# Properties predicted by machine learning (not simulated directly)

ML-DFT-r2SCAN predicts that the (110) surface plane of InMg2NaS4 [Pmn2_1] has a DFT-r2SCAN CO adsorption energy of -0.50 eV. ML-DFT-r2SCAN gives Sr(BrO3)2·H2O [C2/c] an electron effective mass of 1.87 mₑ. ML-DFT-r2SCAN predicts that BaSrBiNbO6 [Fddd] has an electronic dielectric constant of 5.45. ML-DFT-r2SCAN gives the manganese–scandium anti-site defect pair in LiMnS8Sc4 [Cm] (charge: 0) a formation energy of a pair of neighbouring anti-site defects of -0.33 eV. ML-r2SCAN with HSE06's shift gives silicon lutetium yttrium boron oxynitride glass (Si0.57Lu0.18Y0.16B0.09O0.731N0.703) (remark: a learned potential made the glass; this method failed a lab check) a predicted Tauc-plot optical bandgap of 4.51 eV. ML-DFT-r2SCAN gives NbV2Zn [Fm-3m] a bulk modulus B0 of 136 GPa. ML-DFT-r2SCAN gives the (112) surface of Hf3Zr3FeSn2 [I4mm] a vacuum work function of 3.81 eV. ML-DFT-r2SCAN gives Pt8Si4Zr [I4/mmm] a predicted energy band gap of 0.00 eV. ML-HSE06 with spin–orbit coupling gives the Al0.375In0.625P–AlP0.4375As0.5625 heterointerface, (001) orientation, at the in-plane lattice constant of GaAs (remark: this method failed a lab check) an Ec(AlAs0.5625P0.4375) - Ec(In0.625Al0.375P) of -0.35 eV. an ML model of the study of a defect (r2SCAN, against HSE06's band edges, with one trapped carrier's self-interaction removed) predicts that Zn on K's site in K2SeF6 [P-3m1] (remark: further charges may be stable) has an E_form (mid-gap Fermi level, growth conditions favoring the defect) of 1.83 eV. ML-DFT-r2SCAN gives BaO6PdSc2 [P2_1/c] a predicted energy band gap of 2.04 eV. ML-r2SCAN with HSE06 band edges predicts that a dicalcium nitride contact on cadmium selenide (10-10) (remark: this method failed a lab check) has an electron injection barrier of -0.36 eV. ML-DFT-r2SCAN gives FePt6Ti5 [C2/m] an ωp of 3.13 eV. ML-r2SCAN+rVV10 predicts that Ba8SiW4 [F-43m] has a formation energy of 0.20 eV atom⁻¹. ML-DFT (LDA) predicts that C2HfN2Zr7 [P4/mbm] has a formation energy of -1.07 eV atom⁻¹. ML-r2SCAN with HSE06 band edges predicts that a ScIn3 contact on boron phosphide (001) (remark: this method failed a lab check) has an electron injection barrier of 0.78 eV.